ML estimates for possibly hypothetical materials (not simulated directly)

crystal, symmetry, system, theory, remark, result
C2 N1 Sc1 Ti2, "I4/mmm, No. 139", (110) surface plane, ML-PBEsol, -, surface energy 1.59 J/m2
GaSb0.8125As0.1875/AlAs grown on GaAs(001), -, -, ML-HSE06 with spin–orbit coupling, this method failed a lab check, electron barrier from the first layer into the second -0.12 eV
Li4 O2 S8 Si3 Sn1, "P-1, No. 2", "point defect v(S), at the allowed chemical potentials that minimize its formation energy", ML-r2SCAN with HSE06 band edges, further charges may be stable, formation energy with Fermi level in mid gap 1.50 eV
Bi4 Pb3 Pd3, "I422, No. 97", -, ML-r2SCAN+rVV10, -, shear modulus 17.6 GPa